## LiNaNb$_2$Se$_4$ (No. 164)
ML-r2SCAN meta-GGA results
phonon free energy F$_{ph}$(298 K): -8 meV/atom

## CuLaO$_8$W$_2$ (No. 2)
ML-r2SCAN meta-GGA results
phonon free energy F$_{ph}$(298 K): 32 meV/atom